# Values estimated by a neural network for known or invented materials (not first-principles results)

According to ML-DFT (r2SCAN), orthorhombic Ba<sub>7</sub>Ta<sub>8</sub>O<sub>24</sub> (space group P222<sub>1</sub>) has a bulk modulus K of 181 GPa.